compound & space group & system & method & result \\
\hline
BaTb2MgO5 & Pnma & - & ML-r2SCAN, quasi-harmonic to first order & mean linear thermal expansion at 300 K by r2SCAN 10 10⁻⁶/K \\
amorphous La0.61Si0.39O0.938N0.505 & - & - & an ML model of a learned potential & density 5.2 g/cm³ \\
Ag on top of β-Ga2O3(100) & - & - & ML-DFT-r2SCAN & interface energy 1.4 J/m² \\
orthorhombic MnI2·H2O & No. 62 & point defect V_{I}^×, I-rich limit & ML-r2SCAN+U+rVV10 & defect formation energy 2.9 eV \\